A fitted model's guesses (not simulated directly)

| Formula | Space group | System | Method | Site-exchange energy for two neighboring atoms [eV] |
|---|---|---|---|---|
| B2AlAs3 | I-4m2 | Al and B on each other's sites, charge: 0 | ML-r2SCAN+rVV10 | 0.81 |
| Fe21Ge2H6 | Fm-3m | Fe–Ge antisite pair, charge: 0 | ML-r2SCAN meta-GGA | 0.24 |
| PdSe2 | C2/m | Se–Pd antisite pair, charge: 0 | ML-r2SCAN meta-GGA | 1.66 |
| Ni6GeB2 | Immm | Ni–Ge antisite pair, charge: 0 | ML-r2SCAN meta-GGA | 1.52 |
| In2CoZr6 | P-62m | In–Zr antisite pair, charge: 0 | ML-r2SCAN meta-GGA | 1.23 |
| PbV3 | Pm-3n | V–Pb antisite pair, charge: 0 | ML-r2SCAN meta-GGA | 1.65 |
| PaCr2BaO8 | P-1 | Ba–Pa antisite pair, charge: 0 | ML-r2SCAN+U | 3.26 |
| NdNO3 | Pnma | N–Nd antisite pair, charge: 0 | ML-r2SCAN+U | 6.68 |